Q: What does ML-r²SCAN+rVV10 give for SrRuO3(010) on a BaWO4(101) substrate (remark: this method failed a lab check)?
A: The separation work is 1.19 J/m².

Task: estimate the ML-r²SCAN+rVV10 result for YZn(100) on a La2O2Se(01-11) substrate (remark: this method failed a lab check).
Answer: separation work 1.24 J/m²

Task: estimate the ML-r²SCAN+rVV10 result for Cs(110) on a cubic CuI(111)B substrate, coincidence cell 3 (remark: this method failed a lab check).
Answer: separation work 0.94 J/m²

Q: What does ML-r²SCAN+rVV10 give for TaSi2(0001) on a VNi3(001) substrate, coincidence cell 3 (remark: this method failed a lab check)?
A: The separation work is 5.36 J/m².

Q: What does ML-r²SCAN+rVV10 give for NiPS3(001) on an InTaO4(010) substrate (remark: this method failed a lab check)?
A: The separation work is 0.39 J/m².

Q: What does ML-r²SCAN+rVV10 give for LaCd(110) on a LaRhO3(110) substrate (remark: this method failed a lab check)?
A: The separation work is 3.87 J/m².

Q: What does ML-r²SCAN+rVV10 give for I4/mcm Ba3SiO5(110) on Pnma Sr2Sn(100) (remark: this method failed a lab check)?
A: The separation work is 1.23 J/m².

Q: What does ML-r²SCAN+rVV10 give for NiAs(10-10) on a La2O2S(01-11) substrate (remark: this method failed a lab check)?
A: The separation work is 0.60 J/m².